These calculated values have been blurred a little, so none is exact

[approximate HSE] bixbyite In2O3 (Ia-3), N on O's site next to Sn on In's site: Eb ((N_O–Sn_In)⁺² formed from N_O⁺¹ + Sn_In⁺¹, positive if bound) = 0.14 eV
[approximate HSE] As1 Ga1, Ga-Ga pair (Ga_As–Ga_As): Eb ((Ga_As–Ga_As)⁺¹ formed from Ga_As⁰ + Ga_As⁺¹, positive if bound) = 0.7 eV
[approximate HSE] quartz (SiO2) (P3221), H-Zr pair (H_i–Zr_Si): Eb (neutral pair from neutral constituents, positive if bound) = 0.55 eV
[approximate HSE] baddeleyite-type HfO2, Zr-Mg pair (Zr_Hf–Mg_Hf): Eb ((Mg_Hf–Zr_Hf)⁻² formed from Mg_Hf⁻² + Zr_Hf⁰, positive if bound) = 0.2 eV
[approximate HSE] 4H-SiC (P63mc), O on C's site next to Ti on Si's site: (0/-1) acceptor level above the valence band = 2.95 eV
[approximate HSE] ordered Hf0.5Zr0.5O2 (Pc), F-C pair (F_O–C_O), ordered arrangement of the alloy atoms: (-2/-3) triple acceptor level above the valence band = 5.77 eV
[approximate HSE] Ga1 N1, Li-As pair (Li_Ga–As_N) (remark: As_N–Li_Ga can rearrange into a lower defect): (-1/-2) double acceptor level above the valence band = 1.86 eV
[approximate HSE] corundum (Al2O3), La-C pair (La_Al–C_Al) (remark: C_Al–La_Al(-4) has rearranged away from the named sites; the host may rearrange around C_Al–La_Al(-4); C_Al–La_Al(-4) may not be converged; C_Al–La_Al(-5) can rearrange into a lower defect; C_Al–La_Al(-5) has rearranged away from the named sites; the host may rearrange around C_Al–La_Al(-5); C_Al–La_Al(-5) may not be converged): (-4/-5) transition level below the conduction band = 2.52 eV
[approximate HSE] Si, Na-Pt pair (Na_i–Pt_Si): (+2/+1) double donor level above the valence band = 0.05 eV
[approximate HSE] Hf1 O4 Si1 (I41/amd), H-vacancy pair (H_i–V_O) (remark: the atom fills the vacancy): (+3/+1) transition level above the valence band = 2.46 eV
[approximate HSE] Al1 As1, vacancy on the Al sublattice (V_Al) (remark: v_Al can rearrange into a lower defect): (-1/-2) double acceptor level below the conduction band = 1.14 eV
[approximate HSE] zinc-blende BN, vacancy-Mg pair (V_B–Mg_B) (remark: Mg_B–v_B(0) can rearrange into a lower defect; Mg_B–v_B can rearrange into a lower defect): (0/-1) acceptor level above the valence band = 1.74 eV
[approximate HSE] Mg1 O1, N-Ga pair (N_O–Ga_Mg): Eb (neutral pair from neutral constituents, positive if bound) = 4.87 eV
[approximate HSE] In1 P1, P-O pair (P_In–O_P): Eb ((O_P–P_In)⁺¹ formed from O_P⁺¹ + P_In⁰, positive if bound) = 1.99 eV
[approximate HSE] Al1 N1, Hf-B pair (Hf_Al–B_Al): Eb ((B_Al–Hf_Al)⁺² formed from B_Al⁺¹ + Hf_Al⁺¹, positive if bound) = -0.1 eV
[approximate HSE] rhombohedral LiTaO3, diffusion of O-site N via O vacancies, 1+ charge state: migration barrier within the (0 0 1) plane = 1.58 eV